These calculated values have been blurred a little, so none is exact.

The table lists the approximate HSE06 energy of the highest-lying transition state in which the impurity atom moves for Va_Ca-mediated In_Ca diffusion in calcium fluoride (Fm-3m, no. 225, fluorite-type, 1- charge state) as 2.93 eV.
The approximate r²SCAN functional places the energy of the highest-lying transition state in which the impurity atom moves for Va_O-mediated N_O diffusion in hafnium oxide (Pca2₁, no. 29, polar orthorhombic, 1- charge state) (remark: The program warned of excitonic_instability at the lowest form or on the highest hop, so an electronic state may not be the lowest; At the highest saddle the closed shell isn't the lowest electronic state; If the spin changes on the way, to 2 unpaired electrons, the barrier in HSE06 could be as low as 3.03 eV) at 3.2 eV.
Turning to Zn migration by the vacancy mechanism in CoSi2 (Fm-3m, fluorite-type, on Co's site, paired with a vacancy of Co), the approximate r²SCAN energy of the highest-lying transition state in which the impurity atom moves amounts to about 1.99 eV.
Estimated energy of the highest-lying transition state in which the impurity atom moves for Va_Si-mediated Te_Si diffusion in silicon carbide (P6₃mc, no. 186, 4H, 1+ charge state, unpaired electrons: 1) (approximate HSE06): about 5.3 eV.
[approximate r²SCAN] The energy of the highest-lying transition state in which the impurity atom moves for Va_Zr-mediated In_Zr diffusion in zirconia (P2₁/c, no. 14, monoclinic, 5- charge state) (remark: The guest and the vacancy have formal charges of one sign, so they may repel, and be kept together only by the definition) is about 1.4 eV.
Method: approximate r²SCAN; property: energy of the highest-lying transition state in which the impurity atom moves; structure: S migration by the vacancy mechanism in InP (F-43m, zinc-blende, on P's site, paired with a vacancy of P, charge 0); value: 2.30 eV.
As for Va_Ti-mediated W_Ti diffusion in titanium dioxide (I4₁/amd, no. 141, anatase, 2- charge state), the energy of the highest-lying transition state in which the impurity atom moves with approximate r²SCAN comes out at 1.9 eV.
In this work, the energy of the highest-lying transition state in which the impurity atom moves for Va_La-mediated In_La diffusion in lanthanum oxide (P-3m1, no. 164, hexagonal, 3- charge state) at the approximate r²SCAN level is 1.33 eV.
